Estimated by a model fitted to DFT

estimated r²SCAN+rVV10 run on P63mc MoN(10-11) on P63/mmc Sr(0001) finished: work of separation per unit area = 2.27 J/m²
estimated r²SCAN+rVV10 run on film of ditungsten carbide (111) on Nb3B2(100) finished: work of separation per unit area = 5.15 J/m²
estimated r²SCAN+rVV10 run on film of LuPd(100) on TmAu(100) finished: work of separation per unit area = 3.67 J/m²
estimated r²SCAN+rVV10 run on Fm-3m Co2MnSi(111) on Im-3m Fe(111) finished: work of separation per unit area = 5.92 J/m²
estimated r²SCAN+rVV10 run on Fm-3m HoTe(100) on Fm-3m TbTe(100) finished: work of separation per unit area = 1.14 J/m²
estimated r²SCAN+rVV10 run on CuPd(110) deposited on Ru-terminated caesium chloride-type ruthenium monosilicide (111) (remark: this method has passed no lab check, and failed one on pairs that react) finished: interface separation energy = 3.31 J/m²
estimated r²SCAN+rVV10 run on film of barium calcium tungstate (110) on barium stannate (110) finished: work of separation per unit area = 1.09 J/m²
estimated r²SCAN+rVV10 run on strontium(001) deposited on δ-MoN-type molybdenum mononitride (10−10) (remark: this method has passed no lab check, and failed one on pairs that react) finished: interface separation energy = 1.86 J/m²
estimated r²SCAN+rVV10 run on film of Ti5Si4(001) on calcium selenide (100) (remark: this method failed a lab check: work of separation) finished: work of separation per unit area = 0.99 J/m²
estimated r²SCAN+rVV10 run on film of β-Co(110) on Li2CeP2(0001) (remark: this method failed a lab check: work of separation) finished: work of separation per unit area = 2.17 J/m²
estimated r²SCAN+rVV10 run on film of Ir4Si5(001) on iridium(110) finished: work of separation per unit area = 5.23 J/m²
estimated r²SCAN+rVV10 run on film of BaNbO3(100) on trinickel boride (001) finished: work of separation per unit area = 2.57 J/m²
estimated r²SCAN+rVV10 run on film of ruthenium monosilicide (110) on zirconium molybdate (001) finished: work of separation per unit area = 1.18 J/m²
estimated r²SCAN+rVV10 run on film of LaMg2(100) on titanium diboride (10-12) finished: work of separation per unit area = 3.58 J/m²
estimated r²SCAN+rVV10 run on film of tantalum diboride (0001) on strontium fluoride (111) (remark: this method failed a lab check: work of separation) finished: work of separation per unit area = 0.63 J/m²
estimated r²SCAN+rVV10 run on film of thorium(111) on barium fluoride (110) (remark: this method failed a lab check: work of separation) finished: work of separation per unit area = 0.68 J/m²
estimated r²SCAN+rVV10 run on film of titanium nitride (100) on LiGa(100) finished: work of separation per unit area = 1.72 J/m²
estimated r²SCAN+rVV10 run on film of Ni2In3(10-10) on ruthenium(10-11) finished: work of separation per unit area = 3.57 J/m²
estimated r²SCAN+rVV10 run on film of tin niobate (100) on La4Ti3O12(01-12) finished: work of separation per unit area = 0.81 J/m²
estimated r²SCAN+rVV10 run on film of molybdenum digermanide (101) on YZn(100) finished: work of separation per unit area = 3.44 J/m²
estimated r²SCAN+rVV10 run on film of rhenium(0001) on SrTl(110) finished: work of separation per unit area = 2.33 J/m²
estimated r²SCAN+rVV10 run on film of RbSmO2(10-14) on rhombohedral molybdenum disulfide (0001) finished: work of separation per unit area = 0.58 J/m²
estimated r²SCAN+rVV10 run on film of vanadium aluminum carbide (0001) on niobium arsenide (001) finished: work of separation per unit area = 4.88 J/m²
estimated r²SCAN+rVV10 run on Zn(0001) on SrO(001) (rock salt structure) (remark: this method failed a lab check: a work of adhesion's change between two substrates) finished: interface separation energy = 0.79 J/m²